A fitted model's guesses.

1. β-AlxIn1−xGaO3 (x = 0.75)/β-(AlxIn1−x)2O3 (x = 0.75) heterostructure (substrate: β-Al0.75Ga1.25O3(−201)): an ML model of a dielectric-dependent hybrid with spin–orbit coupling (remark: this method failed a lab check) electron barrier from the first layer into the second 0.5 eV
2. BaMoS3F2 (#40): ML-HSE electronic permittivity 4.4
3. ZnO(000-1) contacted by MgIr2: ML-r²SCAN with HSE06 band edges (remark: this method failed a lab check) electron barrier 0.1 eV
4. amorphous gallium-tellurium-sulfur (10 at.% Ga, 67 at.% Te and 23 at.% S): ML-r²SCAN+D3 (remark: a learned potential made the glass) formation energy -0.1 eV/atom
5. ordered Zr0.5Ti0.5NiH6 (#148): ML-r²SCAN+U hole mass 0.9 m_e
6. amorphous hafnium-antimony-tellurium-selenium (12 at.% Hf, 5 at.% Sb, 78 at.% Te and 5 at.% Se): ML-r²SCAN+rVV10 (remark: a learned potential made the glass) Young's modulus 22 GPa
7. CaCu3Sn4O12 (#4): ML-r²SCAN hole mass 9 m_e
8. amorphous Al0.7Ti0.3O0.66N0.66 on GaAs: ML-r²SCAN with hybrid band edges (remark: a learned potential made the glass; this method failed a lab check) electron barrier 0.9 eV
9. a-Al35Ta7.7O28.7N28.7: ML-r²SCAN (remark: a learned potential made the glass) static dielectric constant 12
10. RhYO3 (R-3c): ML-PBE0 (remark: without LO-TO splitting) highest zone-center phonon 661 cm⁻¹
11. LaScO3/KTaO3 heterostructure (substrate: SrTiO3(001)): an ML model of a dielectric-dependent hybrid with spin–orbit coupling (remark: this method failed a lab check) hole barrier from the first layer into the second 0.3 eV
12. Co3Ni9Sn4Bi4 (#6): ML-r²SCAN+rVV10 plasma frequency 3.0 eV